Machine-learning estimates, not calculations

Task: estimate the ML-predicted r2SCAN result for H on interstitial sites in the -1 charge state in quartz-type GeO2.
Answer: migration barrier 0.6 eV

Task: estimate the ML-predicted HSE06 result for diffusing Ta interstitials with charge +2 in 4H-SiC.
Answer: diffusion barrier 2.33 eV

Task: estimate the ML-estimated HSE06 result for Ni_Ti–V_Ti pair with charge +2 in rutile TiO2.
Answer: long-range migration barrier 1.95 eV

Task: estimate the ML-predicted HSE06 result for interstitial vanadium diffusion in hafnium oxide (HfO₂) [P2₁/c] (monoclinic, q=+5).
Answer: migration barrier 2.14 eV

Task: estimate the ML-r2SCAN result for the W_Zn-V_Zn pair with charge -1 in ZnTe [F-43m] (zinc-blende).
Answer: energy barrier for diffusion (excluding formation) 1.78 eV

Q: What does estimated r2SCAN give for Nb substituting In and migrating via a In vacancy [-1] in In2O3 (bixbyite)?
A: The migration barrier is 3.13 eV.

Task: estimate the ML-HSE06 result for diffusing Br interstitials in the -1 charge state in germanium.
Answer: energy barrier for diffusion (excluding formation) 1.23 eV

Task: estimate the estimated r2SCAN result for Cu_Au with a neighbouring V_Au in Au [Fm-3m] (fcc).
Answer: migration barrier 0.6 eV

Task: estimate the ML-predicted r2SCAN result for In atom at an interstitial site with charge +3 in CaF2 [Fm-3m] (fluorite-type).
Answer: energy barrier for diffusion (excluding formation) 2.29 eV

Task: estimate the ML-estimated r2SCAN result for mobile interstitial Sb in the -1 charge state in LiTaO3 (rhombohedral).
Answer: activation energy for migration 0.85 eV

Task: estimate the surrogate r2SCAN result for N_Si with a neighbouring V_Si [-2] in silicon.
Answer: activation energy for migration 2.11 eV

Task: estimate the ML-estimated r2SCAN result for interstitial Co diffusion in Si2N2O [Cmc21] (orthorhombic, charge +2).
Answer: migration barrier 0.49 eV

Task: estimate the ML-predicted HSE06 result for interstitially diffusing W [+1] in cuprite Cu2O.
Answer: migration barrier 1.01 eV

Task: estimate the surrogate r2SCAN result for the 0 state of Au interstitial in SiGe, ordered as zinc blende (the real alloy is random).
Answer: energy barrier for diffusion (excluding formation) 0.47 eV

Q: What does surrogate r2SCAN give for Pt migration by the vacancy mechanism in Rh [Fm-3m] (fcc, on Rh's site, paired with a vacancy of Rh)?
A: The migration energy is 1.9 eV.

Task: estimate the ML-estimated r2SCAN result for substitutional As on the Ni sublattice diffusing with a Ni vacancy in NiSi [Pnma] (orthorhombic).
Answer: migration barrier 2.33 eV